| crystal | symmetry | case | functional | remark | result |
|---|---|---|---|---|---|
| monoclinic Ca2HgSe3 | Cc, No. 9 | - | ML-r2SCAN | - | rigidity modulus 6.5 GPa |
| orthorhombic PdGeAs2 | P2_12_12_1, No. 19 | - | ML-r2SCAN | - | ΔE_f -0.21 eV per atom |
| cubic Ba2MgWO6 | Fm-3m, No. 225 | (1 1 1) facet | ML-r2SCAN | - | surface energy per unit area 1.23 J m-2 |
| HfSn2 | P6/mmm | - | ML-r2SCAN+rVV10 | - | ΔE_f -0.06 eV per atom |
| trigonal Cs3AcV2O8 | P-3m1, No. 164 | - | ML-r2SCAN | without LO-TO splitting | highest optical phonon frequency at Γ 927 1/cm |
| a-(SiO2)0.773(Li2O)0.129(Al2O3)0.098 | - | - | ML-r2SCAN+rVV10 | a learned potential made the glass | ΔE_form -2.94 eV per atom |
| tetragonal Tb6Al3Si | I4/mcm, No. 140 | - | ML-r2SCAN | - | ΔE_f -0.47 eV per atom |
| monoclinic Sr6In2Ga10O23(O2) | C2, No. 5 | - | ML-HSE06 | - | estimated energy band gap 4.25 eV |
| monoclinic In2Cu4Se5S2 | Pm, No. 6 | (1 1 0) facet | ML-r2SCAN | - | surface energy per unit area 0.35 J m-2 |
| B3O3N | P63/m | - | ML-r2SCAN+rVV10 | - | bulk modulus K 88 GPa |
| film of Bi2O2Se (101) (I4/mmm) on P (010) (Cmce), fit 2 | - | - | ML-r2SCAN+rVV10 with HSE06 band edges | - | band offset VBM(Bi2O2Se) − VBM(P) -0.38 eV |
| cubic MgZn8Si6Pd6 | F-43m, No. 216 | - | ML-r2SCAN | - | plasma frequency 5.14 eV |
| Ta(110) on LaAlO3(10−10) (rhombohedral perovskite structure) | - | - | ML-r2SCAN+rVV10 with HSE06 band edges | - | φ_Bn 1.38 eV |
| hexagonal TbAs2 | P6/mmm, No. 191 | As vacancy hopping, path: the easiest | ML-r2SCAN on a learned potential's paths | - | activation barrier for hopping 0.44 eV |
| La6InZn | I4/mmm | - | ML-r2SCAN | - | estimated energy band gap 0.00 eV |
| rhombohedral MoZr2N2 | R3m, No. 160 | neutral V_Mo, Mo-rich | ML-r2SCAN | - | energy of formation 1.38 eV |
| LaxBi1−xScO3 (x = 0.5)/PbSnO3 interface, (001) orientation, at the in-plane lattice constant of Ba0.5Pb0.5TiO3 | - | - | an ML model of a dielectric-dependent hybrid + SOC | this method failed a lab check | band offset VBM(La0.5Bi0.5ScO3) − VBM(PbSnO3) 0.33 eV |
| orthorhombic BaAl2Sn2 | Pnma, No. 62 | - | ML-r2SCAN | - | ΔE_f -0.37 eV per atom |
| AlCuP2Au2 | I4/mmm | - | ML-r2SCAN | - | estimated energy band gap 0.00 eV |
| tetragonal CaPb | P4/mmm, No. 123 | - | ML-r2SCAN | - | bulk modulus K 38.7 GPa |
| tetragonal Sr2SnF8 | P4_2/mmc, No. 131 | - | ML-HSE06 | - | estimated energy band gap 6.92 eV |
| Hf3Sb/amorphous ZrO2 stack, interfacial oxygen 2 nm⁻² | - | - | ML-r2SCAN | a learned potential made the glass; this method failed a lab check | EWF 3.60 eV |
| α-Cr | - | isolated Ag impurity | ML-r2SCAN | - | E_sol relative to the pure solute element 1.91 eV |
| monoclinic Ag3PoF7 | Cm, No. 8 | - | ML-r2SCAN | - | hole effective mass m_h* 10.1 m_e |